{"compound": "Rb4La3YS8", "space_group": "R-3m", "method": "ML-r2SCAN+rVV10", "shear modulus [GPa]": 25}
{"compound": "ScAlP", "space_group": "#62", "method": "ML-r2SCAN+rVV10", "formation energy [eV per atom]": -1.0}
{"compound": "Ca4TbO(BO3)3", "space_group": "Cm", "system": "Mg on Ca's site, in the growth that favours it most", "method": "ML-r2SCAN with HSE06 band edges", "remark": "further charges may be stable", "formation energy with Fermi level in mid gap [eV]": 0.5}
{"compound": "double-layer LaSBr", "method": "ML-r2SCAN+rVV10", "remark": "this method failed a lab check", "work of separation [J/m²]": 0.27}
{"compound": "amorphous Ga–Ge–As (48 at.% Ga, 15 at.% Ge and 37 at.% As)", "method": "ML-r2SCAN+D3", "remark": "a learned potential made the glass", "formation energy [eV/atom]": -0.3}
{"compound": "InAs/In0.25Ga0.75As on GaAs(001)", "method": "ML-HSE06+SOC", "remark": "this method failed a lab check", "electron barrier from the first layer into the second [eV]": 0.4}
{"compound": "Rb12Re3NiP2O23", "space_group": "#33", "method": "ML-r2SCAN", "electron effective mass [electron masses]": 22}
{"compound": "C6H15ClN2Se", "space_group": "#63", "method": "ML-r2SCAN+rVV10", "hole mass [m_e]": 5}
{"compound": "FePtAs", "space_group": "#6", "method": "ML-r2SCAN", "plasma frequency [eV]": 2.1}
{"compound": "(0 0 1)-oriented Ti2PoH6 surface", "space_group": "#12", "method": "ML-r2SCAN", "surface energy [J/m²]": 0.2}
{"compound": "V2AsPRu2", "space_group": "#157", "method": "ML-LDA", "shear modulus [GPa]": 92}
{"compound": "NbCr2 on CdZnTe2(110)", "method": "ML-r2SCAN with HSE06 band edges", "remark": "this method failed a lab check", "electron barrier [eV]": 0.4}